Every entry in this file is a machine-learned estimate of what the listed functional would return, not a calculated or measured result. Some random noise has been added.

ML-HSE06 puts the neutral binding energy (referenced to the two isolated neutral defects, positive if pairing is favoured) for In occupying one Ge site directly beside Nb occupying one Si site in SiGe, ordered as zinc blende (the real alloy is random) at 0.6 eV.
The association energy (energy released on pairing, with all species neutral) that ML-HSE06 assigns to the first-neighbour pair formed by a single Ag interstitial and interstitial S in germanium is about 0.9 eV.
Entry for the nearest-neighbour configuration of Fe at a site normally held by Si and the S interstitial in SiGe: ML-HSE06 binding energy (separated minus paired, all defects neutral) = 1.22 eV.
For Cr occupying one Ge site and an extra Pd atom between lattice sites side by side in SiGe (F-43m) (remark: all defects neutral), the ML-HSE06 pairwise binding energy is 1.5 eV.
With the ML-HSE06 functional, the binding energy (cost of moving the two defects far apart, all species neutral) for La substituting for Si and a monovacancy side by side in silicon works out to 3.2 eV.
[ML-HSE06] The pairwise binding energy for an interstitial O atom next to Ru substituting for Si in Si (Fd-3m) (remark: all defects neutral) is 0.62 eV.
Applied to substitutional Au on the Ge site and an interstitial F atom in adjacent positions in the SiGe, ordered as zinc blende (the real alloy is random) lattice, ML-HSE06 gives the pair stabilization energy (energy saved by combining two neutral defects into a neutral complex) as 1.3 eV.
The ML-HSE06 functional places the pair dissociation energy (energy needed to split the neutral pair into isolated neutral defects) for an interstitial Ru atom directly beside one Ag atom in an interstitial position in silicon at about 0.47 eV.
The ML-HSE06 cluster binding energy (isolated neutral vacancy and dopants minus the neutral cluster) for the vacancy-dopant cluster CBi3V in germanium is 5.19 eV.
